# Output of a DFT surrogate for known or invented materials (not first-principles results)

With ML-r2SCAN+D4, we obtain for a PrTaO4(112) slab (space group #141) (remark: 4f levels left out) a valence band maximum below the vacuum level of 7.08 eV.
Calculations on Zn2Cr2O7 (space group #12) with ML-HSE06 yield a predicted energy band gap of 1.69 eV.
With ML-r2SCAN+rVV10, we obtain for ordered Cs0.5Rb0.5SbTeSe (space group #12) an incompressibility of 19.2 GPa.
Calculations on amorphous Al2O3 with a crystalline MoPd metal gate, with 2 interfacial O atoms per nm² with ML-r2SCAN (remark: a learned potential made the glass) yield a work per unit area to separate the interface without relaxation of 1.98 J/m2.
With ML-r2SCAN+rVV10, we obtain for amorphous Zn76In17Pt7 oxide (remark: a learned potential made the glass) an elastic modulus of 94 GPa.
With ML-r2SCAN+rVV10, we obtain for amorphous Sb25As8Se67 (remark: a learned potential made the glass) an elastic modulus of 18.1 GPa.
Calculations on LiBiSnTe3 (space group #156) with ML-HSE06 yield a predicted energy band gap of 1.01 eV.
With ML-r2SCAN+rVV10, we obtain for NbSi2 (0001) on a CaO (100) substrate, fit 2 (remark: this method failed a lab check) an ideal work of separation (W_sep) of 1.00 J/m2.
With ML-r2SCAN, without spin-orbit coupling, over all directions, we obtain for TlH2PO4 (space group #2) an average electron effective mass of 0.97 m_0.
Calculations on SiC (100) [F-43m] with a ZnO (11-20) overlayer with ML-r2SCAN+rVV10 with HSE06 band edges yield a valence band offset E_v(ZnO) − E_v(SiC) of -1.43 eV.
Calculations on a TaCa2(103) slab (space group #139) with ML-r2SCAN yield a work function Φ of 3.05 eV.
Calculations on C12H22CaS14 (space group C2) with ML-r2SCAN and r2SCAN+rVV10 yield a static k value of 4.46.